Learned estimates of DFT results for real and hypothetical materials (not calculations).

When cubic double perovskite Sr2CrTaO6 is calculated with ML-r2SCAN+U and HSE06, the electronic permittivity is 4.4.